Learned estimates of DFT results (not calculations)

We ran ML-r2SCAN+rVV10 on Rh(001) on a MoSi-terminated Mo3Si(001) substrate (remark: this method failed a lab check) and found that its work of interfacial separation per unit area is 5.2 J/m2. When Ta(110) on a TiN(001) substrate is calculated with ML-r2SCAN+rVV10 (remark: this method failed a lab check), the work of interfacial separation per unit area is 3.0 J/m2. We ran ML-r2SCAN+rVV10 on AgMg(110) on a TaN-terminated ε-TaN-structured TaN(0001) substrate (remark: this method failed a lab check) and found that its work of interfacial separation per unit area is 2.1 J/m2. We ran ML-r2SCAN+rVV10 on Cu3Au(111) on Sr-ended SrHfO3(101) (orthorhombic perovskite structure) (remark: this method failed a lab check) and found that its work of interfacial separation per unit area is 1.0 J/m2. We ran ML-r2SCAN+rVV10 on Ni(111) on a LiGaO2(010) substrate (remark: this method failed a lab check) and found that its work of interfacial separation per unit area is 1.6 J/m2. When Sn(100) on a B-terminated W2B(001) substrate is calculated with ML-r2SCAN+rVV10 (remark: this method failed a lab check), the work of interfacial separation per unit area is 1.8 J/m2. We ran ML-r2SCAN+rVV10 on K(110) on a C-terminated W2C(110) substrate (remark: this method failed a lab check) and found that its work of interfacial separation per unit area is 1.2 J/m2. When Os(0001) on a Li2SiO3(100) substrate is calculated with ML-r2SCAN+rVV10 (remark: this method failed a lab check), the work of interfacial separation per unit area is 0.6 J/m2.